# Estimates from a network trained on simulations (not simulated directly)

ML-r²SCAN+rVV10 gives cobalt monosilicide (100) (P2_13)/germanium selenide (100) (Pnma) (remark: this method failed a lab check) a W_sep of 1.22 J/m2.